Estimates for ideal, clean interfaces

Nb (110)/B-terminated MgB₂ (0001) interface by ML-predicted r²SCAN+rVV10 (remark: this method has passed no lab check, and failed one on pairs that react) → ideal work of separation 7.09 J/m^2
NbB₂ (101̄1) covered by In (001) by ML-predicted r²SCAN+rVV10 → ideal work of separation 1.57 J/m^2
Fm-3m Pb(100) on P42/mnm CoGa3(100) by ML-predicted r²SCAN+rVV10 → ideal work of separation 1.25 J/m^2
HgIn (011̄2) covered by Au (100) by ML-predicted r²SCAN+rVV10 → ideal work of separation 1.97 J/m^2